ML-r2SCAN+U gives a SrLaO$_{3}$(011) slab (space group Cmme) an ionization energy of 4.4 eV.